# Values estimated by a neural network for possibly hypothetical materials (not calculations)

* SrTi4GaPb2N5 (P4/mmm): ML-r2SCAN meta-GGA ρ$_{calc}$ 6.75 g/cc
* Si20H36N4Se4P2S4 (P-1): ML-r²SCAN+rVV10 ρ$_{calc}$ 1.81 g/cc
* Pb$_{13}$Pd$_{4}$Ca$_{3}$ (Pm$\bar{3}$n, #223): ML-r2SCAN meta-GGA ρ$_{calc}$ 10.0 g/cc
* Pt$_{3}$CoSi$_{4}$ (Fmm2, #42): ML-r2SCAN meta-GGA ρ$_{calc}$ 11.1 g/cc
* RbAuSc2O4 (P-6m2): ML-HSE06 hybrid DFT ρ$_{calc}$ 6.29 g/cc
* Ru$_{7}$Nb$_{4}$MnSc$_{4}$ (Fm$\bar{3}$m, #225): ML-r²SCAN+rVV10 ρ$_{calc}$ 8.56 g/cc
* Ca1 In6 O18 Sr6 Zr1 (R-3): ML-r²SCAN+rVV10 ρ$_{calc}$ 5.92 g/cc
* AgAlSi (Cmce): ML-r2SCAN meta-GGA ρ$_{calc}$ 5.14 g/cc
* Nd4Zn3O10 (P21/c): ML-r²SCAN+U ρ$_{calc}$ 6.95 g/cc
* Ca$_{2}$NaBr$_{5}$ (Immm, #71): ML-r²SCAN+rVV10 ρ$_{calc}$ 3.41 g/cc
* InRhLa$_{2}$Ba (P4/mmm, #123): ML-r2SCAN meta-GGA ρ$_{calc}$ 6.15 g/cc
* YTlCl$_{4}$ (C2/c, #15): ML-r²SCAN+rVV10 ρ$_{calc}$ 4.05 g/cc
* Th$_{4}$SiAs$_{3}$ (Pm$\bar{3}$m, #221): ML-r²SCAN+rVV10 ρ$_{calc}$ 9.2 g/cc
* Hf$_{3}$HgB$_{4}$Bi (P3m1, #156): ML-r2SCAN meta-GGA ρ$_{calc}$ 12.3 g/cc
* Hf$_{4}$GaSRu$_{2}$ (P$\bar{6}$m2, #187): ML-r2SCAN meta-GGA ρ$_{calc}$ 11.7 g/cc
* SnCr$_{2}$VMn$_{2}$O$_{12}$ (Cmc2$_{1}$, #36): ML-r²SCAN+U ρ$_{calc}$ 5.07 g/cc